A fitted model's guesses for real and hypothetical materials (not first-principles results):

- orthorhombic Li₂AgAs (space group Pmmn): ML-DD-RSH-CAM with spin-orbit coupling predicted bandgap energy 0.5 eV
- MgBeTe2 (space group R3m): ML-HSE06 predicted bandgap energy 2.6 eV
- monoclinic VNi₃O₅ (space group Cm): ML-HSE06 predicted bandgap energy 2.5 eV
- CdAu2SnS4 (space group P-42m): ML-HSE06 predicted bandgap energy 0.9 eV
- Cu2MnAg4 (space group I-42m): ML-HSE06 predicted bandgap energy 0.0 eV
- hexagonal perovskite NiRbCl₃: ML-HSE06 predicted bandgap energy 4.5 eV
- monoclinic PuCrGa₂O₈ (space group P2₁): ML-HSE06 predicted bandgap energy 2.1 eV
- triclinic RuCa₂Sr₂N₄ (space group P1̄): ML-HSE06 predicted bandgap energy 0.9 eV
- cubic AgCoTb₄ (space group F4̄3m): ML-HSE06 (remark: 4f levels left out) predicted bandgap energy 0.0 eV
- BaAs2O6 (space group Cmcm): ML-HSE06 predicted bandgap energy 3.9 eV
- monoclinic SnSr₄N₄ (space group P2₁/c): ML-HSE06 predicted bandgap energy 1.7 eV
- rhombohedral CuSiSb (space group R3m): ML-HSE06 predicted bandgap energy 0.0 eV
- monoclinic HgLi₄TeO₆ (space group C2): ML-evGW0 predicted bandgap energy 4.0 eV
- rhombohedral Al₂GeSe₄ (space group R3m): ML-GW (G₀W₀@r2SCAN) predicted bandgap energy 1.8 eV
- monoclinic CoSrRaN₂ (space group C2/m): ML-HSE06 predicted bandgap energy 1.4 eV
- monoclinic CaSiSn₂O₇ (space group P2₁/m): ML-HSE06 predicted bandgap energy 4.4 eV